Approximate values from a learned model for real and hypothetical materials (not first-principles results)

When a Cl-for-O substitution in CdMgO₂ in #33 is calculated with ML-r2SCAN with HSE06 band edges (remark: further charges may be stable), the transition level ε(+/0) measured from the VBM is 2.70 eV.
We ran ML-HSE06 on the H interstitial in Ba₂In₃HgSb₃Se₃ in #38 (remark: further charges may be stable) and found that its transition level ε(+/0) measured from the VBM is 0.62 eV.
When interstitial Na in Na2NiH6 in Fm-3m is calculated with ML-r2SCAN with HSE06 band edges (remark: further charges may be stable), the transition level ε(+/0) measured from the VBM is 4.05 eV.
We ran ML-r2SCAN+rVV10 with HSE06 band edges on a Te-on-Tl antisite defect in Tl₃BTe₃ in #11 (remark: further charges may be stable) and found that its transition level ε(+/0) measured from the VBM is 0.63 eV.
We ran ML-HSE06 on interstitial O in BeAlBO4 in Pnma (remark: further charges may be stable) and found that its transition level ε(+/0) measured from the VBM is 1.24 eV.
When a native Ga interstitial in K₂LaGa₆F₂₃ in #2 is calculated with ML-HSE06 (remark: further charges may be stable), the transition level ε(+/0) measured from the VBM is 7.07 eV.
When a F vacancy in ZnSbO₃F in #71 is calculated with ML-HSE06 (remark: further charges may be stable), the transition level ε(+/0) measured from the VBM is 2.98 eV.
When a native Mo interstitial in Ca₃MgMo₄O₁₆ in #88 is calculated with ML-HSE06 (remark: further charges may be stable), the transition level ε(+/0) measured from the VBM is 3.90 eV.
When a Si-for-Al substitution in BaAl₂O(BO₃)₂ in #155 is calculated with ML-r2SCAN with HSE06 band edges (remark: further charges may be stable), the transition level ε(+/0) measured from the VBM is 5.11 eV.
When a Be-for-Ga substitution in AgGa₃As₂Se₂ in #115 is calculated with ML-r2SCAN with HSE06 band edges (remark: further charges may be stable), the transition level ε(+/0) measured from the VBM is 0.01 eV.
When a native Pr interstitial in PrOF in #129 is calculated with ML-r2SCAN+rVV10 with HSE06 band edges (remark: further charges may be stable; 4f levels left out), the transition level ε(+/0) measured from the VBM is 4.81 eV.
When an O-for-N substitution in Ba₃NF₃ in #11 is calculated with ML-HSE06 (remark: further charges may be stable), the transition level ε(+/0) measured from the VBM is 2.22 eV.